Task: estimate the ML-r2SCAN+U and HSE06 result for FeV(As₂O₇)₂ (space group P1).
Answer: ion-clamped dielectric constant 3.74

Q: What does ML-r2SCAN with hybrid band edges give for amorphous Hf0.7Al0.3O1.85 on monolayer WSe2 (remark: a learned potential made the glass; this method failed a lab check)?
A: The conduction band offset (CBO, Hf₀.₇Al₀.₃O₁.₈₅ minus WSe₂) is 1.57 eV.

Task: estimate the ML-r²SCAN result for Os3Pb on amorphous ZrO2 (remark: a learned potential made the glass; this method failed a lab check).
Answer: effective work function 4.39 eV

Task: estimate the ML-r2SCAN+rVV10 with HSE06 band edges result for a Ti₈C₅ (011̄2)/ScAlN₂ (010) [wurtzite (10-10)] stack (remark: this method failed a lab check).
Answer: electron barrier height 1.70 eV